Output of a DFT surrogate for known or invented materials

[ML-r2SCAN+rVV10 with HSE06 band edges] RbO(011)/Pb2ZrTiO6(110) [perovskite (100)] heterostructure: VBO (RbO − Pb2ZrTiO6) = 0.88 eV
[ML-DFT-r2SCAN] NaCa2C6S2 (Immm): modulus of rigidity (G) = 52 GPa
[ML-r2SCAN with hybrid band edges] amorphous Nd0.8Hf0.2O1.6 on monolayer WS2 (remark: a learned potential made the glass; this method failed a lab check; 4f levels left out): CBO (Nd0.8Hf0.2O1.6 minus WS2) = 3.18 eV
[ML-DFT-r2SCAN] Ca4Au3In (Pmm2): intraband plasma frequency = 3.97 eV
[ML-r2SCAN+rVV10] bilayer AlNH3F3 (remark: this method failed a lab check): reversible work of separation per unit interface area = 0.575 J/m²
[ML-r2SCAN+rVV10] Bi2SSe2 (Pnma): CBM effective mass = 0.38 m0
[ML-DFT-PBEsol] Mg3Rh4Ir2Al2Sb (P42/mmc): modulus of rigidity (G) = 95 GPa
[ML-r2SCAN+D4] CrSeS (P-3m1), (0001)-oriented surface: electron work function = 5.86 eV
[ML-DFT-r2SCAN] Yb2AlSi2 (P4/mbm): αV/3 at 300 K = 12.4 10⁻⁶/K
[ML-DFT-r2SCAN] Ba2MgSeO6 (R-3), (11-20)-oriented surface: surface energy γ = 0.97 J/m²
[ML-RPBE] Cr7O13 (P-1), (103) surface: RPBE Ead(CO) = -0.64 eV
[ML-r2SCAN with HSE06 band edges] orthorhombic dicalcium germanide, La dopant on a Ca site (remark: further charges may be stable): (+/0) charge transition level above the VBM = 0.70 eV
[ML-r2SCAN with HSE06's shift] amorphous Ta0.71Al0.29Ox (remark: a learned potential made the glass; this method failed a lab check): estimated Eg (Tauc) = 4.79 eV
[ML-DFT-r2SCAN] dysprosium bismuthide (Fm-3m): electrical resistivity at 300 K = 23.8 uOhm cm
[ML-r2SCAN+rVV10 with HSE06 band edges] monolayer antimonene on Sn(100) (remark: this method failed a lab check): n-type Schottky barrier height = 0.74 eV
[ML-DFT-r2SCAN] Cd-doped Ta at 600 K: Gibbs energy of GB segregation = -0.42 eV
[ML-DFT-r2SCAN] SrSc4Au5 (P4/mmm), (101)-oriented surface: electron work function = 3.23 eV
[ML-r2SCAN+rVV10] Te3Cr3Bi2 (R-3m): modulus of rigidity (G) = 23.6 GPa
[ML-DFT-HSE06] Ca3Sc2B2Te3O15 (P-1): estimated energy band gap = 4.64 eV
[ML-r2SCAN+rVV10] La12Ni6Sn (Im-3): estimated energy band gap = 0.00 eV
[ML-DFT-r2SCAN] CaHf2ZrN4 (P2/m): bulk modulus K = 229 GPa
[ML-r2SCAN+U] CoF2·2H2O (P-1): CBM effective mass = 24.3 m0
[ML-r2SCAN+rVV10] CaS4Cl6 (P-1): CBM effective mass = 3.1 m0
[ML-DFT-r2SCAN] AuIr2 (P6/mmm): electrical resistivity at 300 K = 11.6 uOhm cm